Values estimated by a neural network for possibly hypothetical materials (not simulated directly):

1. samarium iron garnet (Sm3Fe5O12), Zr-for-Sm substitution: ML-HSE06 (remark: further charges may be stable; 4f levels left out) ε(+/0) − E_v 3.3 eV